These calculated values have been blurred a little, so none is exact.

Using approximate r2SCAN+rVV10, we find that the work of adhesion W_adh for rigid separation for monolayer HfS2 on CoSi2(110) is 0.34 J/m^2.
We consider a boron dopant on an aluminum site neighboring an aluminum vacancy (B(Al)–V(Al)) in AlN (remark: B_Al–v_Al can rearrange into a lower defect), for which the approximate r2SCAN ε(2-/3-) − Ev is about 2.56 eV.
Entry for substitutional N on Ge or Si sites at the Si0.5Ge0.5/Si(001) interface (1.69×10¹⁴/cm²) (remark: another sort of site lies lower; the alloy is an ordered stand-in): approximate r2SCAN interfacial segregation energy relative to bulk Si0.5Ge0.5 = -0.32 eV.
For the C impurity in Ir at T = 900 K, the approximate r2SCAN Gibbs free energy of grain boundary segregation is about -1.8 eV.
